Machine-learning estimates, not calculations

{"compound": "TaN(112̄0) [P6̄2m] deposited on cubic AuZn(100)", "method": "ML-estimated r2SCAN+rVV10", "work of separation per unit area [J/m2]": 2}
{"compound": "monoclinic NbTe₂(201̄) deposited on cubic V₃Sb(100)", "method": "ML-estimated r2SCAN+rVV10", "work of separation per unit area [J/m2]": 1.8}
{"compound": "Co(0001) on LiYF4(112) (scheelite structure)", "method": "ML-estimated r2SCAN+rVV10", "remark": "this method failed a lab check: a work of adhesion's change between two substrates", "interface separation energy [J/m2]": 0.6}
{"compound": "orthorhombic CaNb₂O₄(100) deposited on cubic InP(100)", "method": "ML-estimated r2SCAN+rVV10", "work of separation per unit area [J/m2]": 1.3}
{"compound": "hexagonal Ru₂B₃(101̄0) deposited on tetragonal Sn(100)", "method": "ML-estimated r2SCAN+rVV10", "work of separation per unit area [J/m2]": 2.2}
{"compound": "interface between Zn(0001) and polar orthorhombic hafnia-type ZrO₂(100)", "method": "ML-estimated r2SCAN+rVV10", "remark": "this method failed a lab check: a work of adhesion's change between two substrates", "interface separation energy [J/m2]": 0.6}
{"compound": "cubic SrMg(100) deposited on rhombohedral GeTe(112̄0)", "method": "ML-estimated r2SCAN+rVV10", "remark": "this method failed a lab check: work of separation", "work of separation per unit area [J/m2]": 1.5}
{"compound": "R-3m PtTe(0001) on P-4m2 InGaAs2(100) [zincblende (110)]", "method": "ML-estimated r2SCAN+rVV10", "remark": "this method failed a lab check: work of separation", "work of separation per unit area [J/m2]": 0.4}
{"compound": "P-3m1 PdTe2(0001) on Pnma PtSi(100)", "method": "ML-estimated r2SCAN+rVV10", "work of separation per unit area [J/m2]": 1.3}
{"compound": "tetragonal Co₂B(101) deposited on tetragonal Sn(110)", "method": "ML-estimated r2SCAN+rVV10", "work of separation per unit area [J/m2]": 2.8}
{"compound": "3C-Ag(110) deposited on body-centered cubic Ta(111)", "method": "ML-estimated r2SCAN+rVV10", "work of separation per unit area [J/m2]": 3.3}
{"compound": "hexagonal Ti₂AlC(0001) deposited on tetragonal BaO₂(110)", "method": "ML-estimated r2SCAN+rVV10", "remark": "this method failed a lab check: work of separation", "work of separation per unit area [J/m2]": 6.4}
{"compound": "CsCl-type HoRh(100) deposited on cubic MgPd(110)", "method": "ML-estimated r2SCAN+rVV10", "work of separation per unit area [J/m2]": 3}
{"compound": "hexagonal SrAg₅(0001) deposited on inverse perovskite Ti₃AlN(111)", "method": "ML-estimated r2SCAN+rVV10", "work of separation per unit area [J/m2]": 2.6}
{"compound": "orthorhombic Pb₂OClF(010) deposited on tetragonal Cu₂ZnSiTe₄(001)", "method": "ML-estimated r2SCAN+rVV10", "work of separation per unit area [J/m2]": 0.4}
{"compound": "hexagonal WN(0001) deposited on trigonal Ag₂F(101̄0)", "method": "ML-estimated r2SCAN+rVV10", "work of separation per unit area [J/m2]": 2.7}